Estimated by a model fitted to DFT

CuS(0001) grown on YGa2(0001) | estimated r2SCAN+rVV10 | ideal work of separation (W_sep): 4.32 J/m²
YCu5(0001) grown on MgPd(110) | estimated r2SCAN+rVV10 | ideal work of separation (W_sep): 2.76 J/m²
Pm-3m MgPd(110) on Pnnm Ti2Se(100) | estimated r2SCAN+rVV10 | ideal work of separation (W_sep): 2.25 J/m²
I4/mcm CoSn2(100) on Pm-3m PrCd(111) | estimated r2SCAN+rVV10 | ideal work of separation (W_sep): 2.34 J/m²
Ta(110) grown on Ag(111) | estimated r2SCAN+rVV10 | ideal work of separation (W_sep): 3.11 J/m²
P63mc CuI(11-20) on Fm-3m KI(100) | estimated r2SCAN+rVV10 | ideal work of separation (W_sep): 0.21 J/m²
ZrRh3(110) grown on GdGaO3(100) | estimated r2SCAN+rVV10 (remark: this method failed a lab check: work of separation) | ideal work of separation (W_sep): 2.4 J/m²
HfSiO4(110) grown on KCl(100) | estimated r2SCAN+rVV10 | ideal work of separation (W_sep): 0.29 J/m²
K(110) deposited on NaTaO3(001) (orthorhombic perovskite structure) | estimated r2SCAN+rVV10 (remark: this method failed a lab check: a work of adhesion's change between two substrates) | separation work: 0.77 J/m²
HfSi2(001) grown on ferroelectric orthorhombic HfO2(110) | estimated r2SCAN+rVV10 (remark: this method failed a lab check: work of separation) | ideal work of separation (W_sep): 1.54 J/m²
Pm-3m YB6(110) on Pnma Ca2SiO4(100) | estimated r2SCAN+rVV10 (remark: this method failed a lab check: work of separation) | ideal work of separation (W_sep): 1.68 J/m²
P6/mmm TiB2(10-12) on Pm-3m TiRu(110) | estimated r2SCAN+rVV10 | ideal work of separation (W_sep): 4.48 J/m²